Estimates only: a machine-learned model predicted what each named method would give, and no value below is a calculation or measurement. Some random noise has been added.

The short answer is that the ML-r2SCAN bulk-to-interface segregation energy for the La (fcc)/Ge(110) interface with one Sc atom in an interstitial position (remark: an idealized interface) is -3.3 eV.
For the N_i defect adjacent to Na at an interstitial site in Ge, the pair binding energy (neutral charge states, negative if unbound) expected from ML-HSE06 is 1.83 eV.
System: the Br_Se substitutional defect in the first coordination shell of a single Si atom replacing Se in monolayer MoSe2; functional: ML-HSE06; defect binding energy (pair and separate parts all uncharged, positive means bound): 1.8 eV.
The short answer is that the ML-HSE06 pairwise binding energy for a pair of adjacent defects in bixbyite Y2O3 comprising interstitial Nb and Cl occupying one O site (remark: all defects neutral) is -0.16 eV.
Our ML-r2SCAN estimate of the dopant segregation energy (positive if the dopant prefers the semiconductor interior to every interface site) for one Cu atom in an interstitial position at the PdGe/Si(111) interface (remark: an idealized interface) is -1.5 eV.
The cumulative binding energy for a vacancy with three C and one Si on neighbouring lattice sites in germanium (remark: all defects neutral), according to ML-HSE06, is 0.0 eV.
As for the first-neighbour pair formed by the S_i defect and a single Mg atom replacing Sr in SrTiO3 (I4/mcm), the binding energy (cost of moving the two defects far apart, all species neutral) with ML-HSE06 comes out at 2.1 eV.
Turning to the interface between Ir(001) and Fe2P-type Pd2Si(0001) containing 7.4 atoms of S per square nanometre (remark: not checked against measurements), the ML-r2SCAN work of adhesion (energy per area to part the interface into relaxed surfaces, leaving the impurity where the energy is lower) amounts to 0.6 J/m2.
In the ML-r2SCAN+rVV10 description of an overlayer of TiAl(101) on CrB-type TaB(111) with a sheet density of 8.6e14 C atoms per cm² at the buried interface (remark: this method has passed no lab check, and failed one on pairs that react), the work of adhesion (energy per area to part the interface into relaxed surfaces, leaving the impurity where the energy is lower) is about 3.77 J/m².
Result for rhombohedral LaAlO3 with Y on the Al sublattice sitting right next to the Cd_Al substitutional defect, ML-HSE06 level, binding energy (energy released when two neutral defects form a neutral pair): 0.5 eV.
The ML-r2SCAN+rVV10 prediction for the work of separation of the Ag(111)/calcium hexaboride-type YB6(111) stack with Cl at a dose of 8.1e14 cm^-2 between the layers (remark: this method has passed no lab check, and failed one on pairs that react) is 0.66 J/m².
The defect-defect binding energy that ML-HSE06 assigns to the nearest-neighbour pair of Sn at a site normally held by Si and an extra Ta atom between lattice sites in SiGe, ordered as zinc blende (the real alloy is random) (remark: all defects neutral) is about 0.22 eV.
Using ML-HSE06, we find that the binding energy (neutral pair relative to its separate neutral parts, positive if bound) for WS2 (P63/mmc) containing the Ru interstitial and Sn at a site normally held by W as nearest neighbours is about 1.6 eV.
